formula	space group	case	theory	remark	result
amorphous Ge33Si31Se36	-	-	ML-r²SCAN+rVV10	a learned potential made the glass	modulus of elasticity in tension 50.7 GPa
BaNb4O6(001) [P4/mmm] on a Nb5Te4(110) [I4/m] substrate	-	-	ML-r²SCAN+rVV10	this method failed a lab check	work per unit area to separate the interface into two free surfaces 0.86 J m-2
bilayer NbOF3	-	-	ML-r²SCAN+rVV10	this method failed a lab check	energy per unit area required to separate the layers 0.341 J m-2
rhombohedral Sc6VO12	R-3	(01-12)-oriented surface	ML-r2SCAN	-	surface energy γ 0.93 J m-2